Estimates for ideal, clean interfaces

ML-estimated r²SCAN+rVV10 run on NiAl (110)/Os (10-11) interface finished: work per unit area to separate the interface into two free surfaces = 4.65 J m-2
ML-estimated r²SCAN+rVV10 run on Li (110)/WC-terminated W2C (110) (ζ-Fe2N type) interface (remark: this method has passed no lab check, and failed one on pairs that react) finished: reversible work per unit area to separate the interface into two free surfaces = 2.72 J m-2